ML estimates for known or invented materials (not first-principles results).

Y3GaO6 (space group R-3), (21-34) surface; ML-r2SCAN meta-GGA; γ_surf 1.30 J/m2
CuNbNSiSe₄ (101) (space group I4̄, tetragonal); ML-r2SCAN meta-GGA; γ_surf 0.23 J/m2